Machine-learning estimates, not calculations

- palladium(110)/silver sulfate (011) interface: ML-r²SCAN+rVV10 (remark: this method failed a lab check: work of separation) work of separation 1.6 J/m²
- dimolybdenum nitride (100) (anti-anatase structure) covered by niobium(110): ML-r²SCAN+rVV10 (remark: this method has passed no lab check, and failed one on pairs that react) work of separation 4.1 J/m²
- Pnma Sr2Sn(001) on Fm-3m CaS(100): ML-r²SCAN+rVV10 work of separation 0.6 J/m²
- Im-3m W(110) on I4/mcm Zr2Ni(211): ML-r²SCAN+rVV10 work of separation 5 J/m²